compound; symmetry; functional; remark; result
Ac(BH4)3; #226; ML-r²SCAN; -; bulk modulus B 24 GPa
Pb (100)/ML Bi2Te3; -; ML-r²SCAN+rVV10 with HSE06 band edges; this method failed a lab check; n-type Schottky barrier height -0.7 eV